# A fitted model's guesses for possibly hypothetical materials

Rb₂Na₃IO₆ (space group No. 146) was studied in ML-r2SCAN, where its shear modulus equals 25 GPa. LiCrN2 (space group R3m) was studied in ML-r2SCAN, where its shear modulus equals 89 GPa. Li2NiPt3 (space group P-62m) was studied in ML-r2SCAN, where its shear modulus equals 64 GPa. PbHf₂Si₉O₂₄ (space group No. 162) was studied in ML-r2SCAN, where its shear modulus equals 92 GPa. NiW2O7 (space group P2/c) was studied in ML-r²SCAN+U, where its shear modulus equals 66 GPa. Ti₂V (space group No. 59) was studied in ML-r2SCAN, where its shear modulus equals 42 GPa. Within ML-r2SCAN, LiRu7 (space group Fm-3m) is found to have a shear modulus of 153 GPa. Ag₅(AsO₄)Se (space group No. 129) was studied in ML-r2SCAN, where its shear modulus equals 20 GPa. Within ML-r2SCAN, Ti₃Al₇ (space group No. 12) is found to have a shear modulus of 82 GPa. Be₂B₂₄C (space group No. 21) was studied in ML-r2SCAN, where its shear modulus equals 218 GPa. Within ML-r2SCAN, Ba₆PdAs (space group No. 72) is found to have a shear modulus of 7 GPa. Within ML-r2SCAN, BaPdGe₂ (space group No. 59) is found to have a shear modulus of 22 GPa. Bi₃InO₆ (space group No. 148) was studied in ML-r2SCAN, where its shear modulus equals 31 GPa. YCo₄Ge₆ (space group No. 121) was studied in ML-PBEsol, where its shear modulus equals 68 GPa. Co₄NiAl₃ (space group No. 123) was studied in ML-r2SCAN, where its shear modulus equals 119 GPa. LaYPd₄Si₄ (space group No. 10) was studied in ML-r2SCAN, where its shear modulus equals 58 GPa.